{"compound": "Sc3Pd2Ga9", "space_group": "Immm", "method": "ML-r²SCAN", "sunlight absorbed by an opaque piece [%]": 41}
{"compound": "tetragonal AlSbSn2", "space_group": "P4/mmm, No. 123", "method": "ML-r2SCAN+rVV10", "sunlight absorbed by an opaque piece [%]": 18}
{"compound": "rhombohedral Au4MgMo2Y", "space_group": "R-3m, No. 166", "method": "ML-r²SCAN", "sunlight absorbed by an opaque piece [%]": 37}
{"compound": "La2Ir5B2", "space_group": "R-3m", "method": "ML-r²SCAN", "sunlight absorbed by an opaque piece [%]": 41}
{"compound": "tetragonal NiTiZr2", "space_group": "P4/mmm, No. 123", "method": "ML-r²SCAN", "sunlight absorbed by an opaque piece [%]": 37}
{"compound": "tetragonal Ag3Nb4Zr", "space_group": "P4/mmm, No. 123", "method": "ML-r²SCAN", "sunlight absorbed by an opaque piece [%]": 35}
{"compound": "LaAuCu", "space_group": "Imma", "method": "ML-r²SCAN", "sunlight absorbed by an opaque piece [%]": 36}
{"compound": "cubic GeHTi3", "space_group": "Pm-3m, No. 221", "method": "ML-r²SCAN", "sunlight absorbed by an opaque piece [%]": 45}
{"compound": "Sn5Sb4As", "space_group": "Immm", "method": "ML-r2SCAN+rVV10", "sunlight absorbed by an opaque piece [%]": 18}
{"compound": "orthorhombic Ca2PdZn", "space_group": "Amm2, No. 38", "method": "ML-r²SCAN", "sunlight absorbed by an opaque piece [%]": 33}
{"compound": "rhombohedral Ba3Fe2Rh7", "space_group": "R-3m, No. 166", "method": "ML-r²SCAN", "sunlight absorbed by an opaque piece [%]": 38}
{"compound": "trigonal Hg2SeTe", "space_group": "P3m1, No. 156", "method": "ML-r2SCAN+rVV10", "sunlight absorbed by an opaque piece [%]": 67}
{"compound": "monoclinic Cu3GaHf", "space_group": "P21/m, No. 11", "method": "ML-r²SCAN", "sunlight absorbed by an opaque piece [%]": 39}
{"compound": "orthorhombic La3NiPd", "space_group": "Pca21, No. 29", "method": "ML-r²SCAN", "sunlight absorbed by an opaque piece [%]": 39}
{"compound": "orthorhombic As3Pt10Ru4Sc2", "space_group": "Pnma, No. 62", "method": "ML-r²SCAN", "sunlight absorbed by an opaque piece [%]": 38}
{"compound": "monoclinic InMn3", "space_group": "P2/c, No. 13", "method": "ML-r²SCAN", "sunlight absorbed by an opaque piece [%]": 44}
{"compound": "triclinic C4SiV16", "space_group": "P-1, No. 2", "method": "ML-r²SCAN", "sunlight absorbed by an opaque piece [%]": 39}
{"compound": "tetragonal Ag6Ca2P5", "space_group": "I4/mmm, No. 139", "method": "ML-r²SCAN", "sunlight absorbed by an opaque piece [%]": 60}
{"compound": "W3NiRh2Al3", "space_group": "Pmm2", "method": "ML-r²SCAN", "sunlight absorbed by an opaque piece [%]": 43}
{"compound": "monoclinic In3Ti7Zn2", "space_group": "P2/m, No. 10", "method": "ML-r²SCAN", "sunlight absorbed by an opaque piece [%]": 43}
{"compound": "CaMgP", "space_group": "I4/mmm", "method": "ML-r²SCAN", "sunlight absorbed by an opaque piece [%]": 66}
{"compound": "AgFeSn3", "space_group": "Cmmm", "method": "ML-r²SCAN", "sunlight absorbed by an opaque piece [%]": 36}
{"compound": "hexagonal BaCu2In9", "space_group": "P6/mmm, No. 191", "method": "ML-r²SCAN", "sunlight absorbed by an opaque piece [%]": 21}
{"compound": "cubic CuGeMn", "space_group": "F-43m, No. 216", "method": "ML-r²SCAN", "sunlight absorbed by an opaque piece [%]": 44}